Estimates, from a fitted model

Correction: the ML-estimated bulk modulus of AgAsMn is 79 gigapascals.